Estimates for ideal, clean interfaces

Pm-3m PdCu3(110) on R-3m CuRhO2(11-20)
functional: ML-predicted r2SCAN+rVV10
remark: this method failed a lab check: work of separation
ideal work of separation: 2.17 J/m2

Pm-3m VRh3(110) on R-3m NaScO2(10-14)
functional: ML-predicted r2SCAN+rVV10
remark: this method failed a lab check: work of separation
ideal work of separation: 1.34 J/m2

C2/c LaNbO4(22-1) on R-3m TlErS2(0001)
functional: ML-predicted r2SCAN+rVV10
ideal work of separation: 0.31 J/m2

B27-TiB (001) on a tetragonal Sr3Ti2O7 (001) substrate
functional: ML-predicted r2SCAN+rVV10
remark: this method failed a lab check: work of separation
ideal work of separation: 1.82 J/m2

orthorhombic BaSiN2 (010) on a β-ZrMo2O8 (001) substrate
functional: ML-predicted r2SCAN+rVV10
ideal work of separation: 0.72 J/m2

Pm-3m ErMg(111) on P63/mmc Ti2AlN(0001)
functional: ML-predicted r2SCAN+rVV10
ideal work of separation: 3.26 J/m2

hexagonal WN (10-12) on a fcc Pt (110) substrate
functional: ML-predicted r2SCAN+rVV10
ideal work of separation: 5.75 J/m2

hexagonal Ti (10-11) on a fluorite CaF2 (110) substrate
functional: ML-predicted r2SCAN+rVV10
remark: this method failed a lab check: work of separation
ideal work of separation: 1.04 J/m2

Pm-3m HfRu(110) on P63/mmc MnAs(10-11)
functional: ML-predicted r2SCAN+rVV10
ideal work of separation: 3.05 J/m2

layered LiNbO2 (0001) on a tetragonal Ca4As2O (001) substrate
functional: ML-predicted r2SCAN+rVV10
ideal work of separation: 0.99 J/m2

pyrite CoS2 (100) on a rock-salt KF (100) substrate
functional: ML-predicted r2SCAN+rVV10
remark: this method failed a lab check: work of separation
ideal work of separation: 0.3 J/m2

hexagonal Zn (0001) on a rhombohedral CdCl2 (0001) substrate
functional: ML-predicted r2SCAN+rVV10
remark: this method failed a lab check: work of separation
ideal work of separation: 0.26 J/m2

cubic ScPdSb (110) on a cubic YNiBi (100) substrate
functional: ML-predicted r2SCAN+rVV10
ideal work of separation: 1.83 J/m2

bcc Ta (110) on a tetragonal NbAs (001) substrate
functional: ML-predicted r2SCAN+rVV10
ideal work of separation: 4.97 J/m2

rutile RuO2 (101) on a tetragonal MoSi2 (001) substrate
functional: ML-predicted r2SCAN+rVV10
ideal work of separation: 3.15 J/m2

tetragonal Ga2AsP (100) [zincblende (110)] on a rhombohedral CaPtF6 (01-12) substrate
functional: ML-predicted r2SCAN+rVV10
ideal work of separation: 0.69 J/m2

K (110) on top of Ta-ended TaN (0001) (ε-TaN type)
functional: ML-predicted r2SCAN+rVV10
remark: this method has passed no lab check, and failed one on pairs that react
ideal work of separation: 1.67 J/m2

Fd-3m LaRu2(111) on I4/mmm Pt2Si(101)
functional: ML-predicted r2SCAN+rVV10
ideal work of separation: 2.85 J/m2

Pn-3m Cu2O(110) on F-43m AlSb(110)
functional: ML-predicted r2SCAN+rVV10
ideal work of separation: 1.59 J/m2

rutile IrO2 (101) on a trigonal CaMg2Sb2 (0001) substrate
functional: ML-predicted r2SCAN+rVV10
remark: this method failed a lab check: work of separation
ideal work of separation: 2.01 J/m2

orthorhombic PdSi (101) on a trigonal AlPO4 (0001) substrate
functional: ML-predicted r2SCAN+rVV10
remark: this method failed a lab check: work of separation
ideal work of separation: 1.14 J/m2

P4/mcc TaTe4(110) on Cmcm YGe(111)
functional: ML-predicted r2SCAN+rVV10
ideal work of separation: 1.05 J/m2

rhombohedral InSe (0001) on a 4H SiC (0001)B substrate
functional: ML-predicted r2SCAN+rVV10
ideal work of separation: 0.58 J/m2

cubic RuAl (100) on a tetragonal CoGa3 (111) substrate
functional: ML-predicted r2SCAN+rVV10
ideal work of separation: 4.74 J/m2

rock-salt NaI (100) on a cubic ZrO2 (111) substrate
functional: ML-predicted r2SCAN+rVV10
ideal work of separation: 0.27 J/m2

orthorhombic HfSi (110) on an antifluorite Na2O (110) substrate
functional: ML-predicted r2SCAN+rVV10
remark: this method failed a lab check: work of separation
ideal work of separation: 2.11 J/m2

rhombohedral B6As (0001) on a cubic ZrO2 (111) substrate
functional: ML-predicted r2SCAN+rVV10
ideal work of separation: 2.4 J/m2

Pm-3m TiRu(100) on P4/mbm Ta3B2(110)
functional: ML-predicted r2SCAN+rVV10
ideal work of separation: 5.31 J/m2

orthorhombic ScAlO3 (100) on a cubic CoAl2O4 (110) substrate
functional: ML-predicted r2SCAN+rVV10
ideal work of separation: 1.9 J/m2

TiAl (101) on top of MoSi-ended A15-type Mo3Si (001)
functional: ML-predicted r2SCAN+rVV10
remark: this method has passed no lab check, and failed one on pairs that react
ideal work of separation: 3.8 J/m2

hexagonal Dy (0001) on a cubic K2SiF6 (111) substrate
functional: ML-predicted r2SCAN+rVV10
remark: this method failed a lab check: work of separation
ideal work of separation: 0.54 J/m2

orthorhombic ZrSi (001) on an orthorhombic Ca2Ga2O5 (010) substrate
functional: ML-predicted r2SCAN+rVV10
remark: this method failed a lab check: work of separation
ideal work of separation: 2.24 J/m2